Properties predicted by machine learning for materials that may not exist

When CoScOS2 (P4/nmm, no. 129) is calculated with ML-r2SCAN, the unscreened Drude plasma energy is 3.14 eV.